Compound, Space group, Case, Functional, Remark, Result
bismuth(01-12)/monolayer molybdenum disulfide junction, -, -, ML-r2SCAN+rVV10 with HSE06 band edges, this method failed a lab check, electron barrier 0.35 eV
TaSe3 bilayer, -, -, ML-r2SCAN+rVV10, this method failed a lab check, work of separation 0.381 J/m²
hexagonal AuSn(0001)/rhombohedral calcium carbonate (0001) stack, -, -, ML-r2SCAN+rVV10, this method failed a lab check, work of separation 0.47 J/m²
Hf4O, R-3, (11-23) surface, ML-r2SCAN meta-GGA, -, surface energy 1.98 J/m2